Read every value below as a machine-learned estimate of what the stated method would give, not as a calculation or measurement. Some random noise has been added.

Modelling a film of Cr(110) on tetragonal zirconia-structured HfO2(101) with S at a dose of 5.4e14 cm^-2 at the interface (remark: not checked against measurements) with ML-estimated DFT-r2SCAN, one finds that the relaxed work of separation is about 0.31 J/m2.
With the ML-estimated DFT-r2SCAN functional, the interface segregation energy (referenced to the dopant inside the semiconductor, negative if the best interface site attracts it) for an extra Mn atom between lattice sites at the interface of Si(100) with an overlayer of amorphous La2O3 (remark: an idealized interface; a learned potential made the glass) works out to about 0.1 eV.
Checked the ML-estimated DFT-r2SCAN separation energy per unit area (after relaxation, impurity kept on the side that minimizes the energy) for Al(001) in contact with C54-structured TiSi2(111) across an interface containing a sheet density of 1.3e15 O atoms per cm² (remark: not checked against measurements) and got 0.03 J/m2.
The ML-estimated DFT-HSE06 data give the E_bind (neutral defects, energy released on pairing) for a pair made of the vanadium interstitial and tellurium substituting for arsenic in cubic BAs (F-43m, #216) as 0.7 eV.
According to ML-estimated DFT-r2SCAN, the relaxed adhesion energy (work per area to split the interface, minimized over which surface keeps the impurity) for the Co(0001)/α-cristobalite-structured SiO2(101) interface with C at 9.8 atoms per nm² (remark: not checked against measurements) equals 0.0 J/m2.
